Estimated by a model fitted to DFT

{"compound": "trigonal GeO2(01-11) covered by Cu3Al(100)", "method": "estimated r²SCAN+rVV10", "remark": "this method failed a lab check: work of separation", "work of separation [J/m²]": 2.32}
{"compound": "GaP(110) covered by Al(100)", "method": "estimated r²SCAN+rVV10", "remark": "this method failed a lab check: work of separation", "work of separation [J/m²]": 1.22}
{"compound": "IrF3(10-14) covered by Mn2Au(001)", "method": "estimated r²SCAN+rVV10", "remark": "this method failed a lab check: work of separation", "work of separation [J/m²]": 3.77}
{"compound": "LiAlSi(110) covered by Mo2C(010)", "method": "estimated r²SCAN+rVV10", "remark": "this method failed a lab check: work of separation", "work of separation [J/m²]": 2.8}
{"compound": "Ca2Si(100) covered by Li2ZrF6(10-10)", "method": "estimated r²SCAN+rVV10", "work of separation [J/m²]": 0.63}
{"compound": "BaSnO3(100) covered by Co2MnSi(110)", "method": "estimated r²SCAN+rVV10", "remark": "this method failed a lab check: work of separation", "work of separation [J/m²]": 1.97}
{"compound": "Pm-3n V3Ge(110) on P6/mmm HfB2(0001)", "method": "estimated r²SCAN+rVV10", "work of separation [J/m²]": 6.38}
{"compound": "Fm-3m InTe(110) on Ccce AuSn4(001)", "method": "estimated r²SCAN+rVV10", "work of separation [J/m²]": 0.7}